A fitted model's guesses for possibly hypothetical materials (not first-principles results):

[ML-DFT-r2SCAN] Al3P2Ru3Pt (space group P-3m1), single Ru ↔ P site swap, charge: 0: total energy change on exchanging the positions of two nearby atoms = 2.6 eV
[ML-DFT-r2SCAN] Ni3P (space group I-4), Ni and P on each other's sites, charge: 0: total energy change on exchanging the positions of two nearby atoms = 2.3 eV
[ML-DFT-r2SCAN] Ba3Zn15Fe13Cu21Pt3 (space group F-43m), single Cu ↔ Ba site swap, charge: 0: total energy change on exchanging the positions of two nearby atoms = 2.4 eV
[ML-DFT-r2SCAN] nickel aluminum silicide Ni8Al2Si (space group C2/m), single Al ↔ Ni site swap, charge: 0: total energy change on exchanging the positions of two nearby atoms = 0.4 eV
[ML-DFT-r2SCAN] ordered AlAs0.5P0.5 (space group I-42d), single As ↔ Al site swap, charge: 0: total energy change on exchanging the positions of two nearby atoms = 3.2 eV
[ML-r2SCAN+U] thallium copper oxide TlCuO (space group I-4m2), single Tl ↔ Cu site swap, charge: 0: total energy change on exchanging the positions of two nearby atoms = 1.1 eV
[ML-DFT-r2SCAN] Ba-Co-In compound BaCoIn (space group Pnma), single In ↔ Co site swap, charge: 0: total energy change on exchanging the positions of two nearby atoms = 0.7 eV
[ML-DFT-r2SCAN] samarium cobalt germanide SmCoGe2 (space group Cmcm), single Sm ↔ Co site swap, charge: 0: total energy change on exchanging the positions of two nearby atoms = 4.1 eV